Estimates, from a fitted model

Columns: ML-estimated mean atomic volume [Å³]; ML-estimated total thermal conductivity [W/(m K)]; ML-estimated Debye temperature θ_D [K]
CaAs2Fe2H2O10 11.02 3.6 490
Li3Cu2NbS6 19.12 1.6 300
Ca0.98Gd0.02 44.1 110 220
Rb2Eu3Be4S3F13 15.93 2.5 280
NaSr3PdO6 13.98 2.0 400
AgF3Na [I4/mcm] 13.91 2.3 260
TlNdTe2 35.2 1.0 150
CuNbF6 14.42 1.2 230
K2ErMoPSe8 28.0 0.73 160
Rb2YTi4GaO12 12.68 1.8 490
Te4Fe3 21.4 3.4 190
As11B8Al18 17.04 11 410
LiMgGaPd 14.98 76 300
MoPPtO [P4/nmm] 13.29 12 310
Ge3V3O 13.84 2.7 430
Ba3LiReO6 15.28 1.4 300
La2HfAs12 22.7 1.2 270
LiZrN2 10.90 9 610
Al6Rh23 [Fm-3m, no. 225] 13.79 30 390
MnIn2SiH4S8 19.43 1.5 250
Cu15Si4-type Li15Ge4 16.01 1.9 410
BaMgGaGeN 20.9 2.2 310
Zr4GaC2S 15.96 19 500
Cs2NaNdI6 [Fm-3m, no. 225] 46.1 0.42 110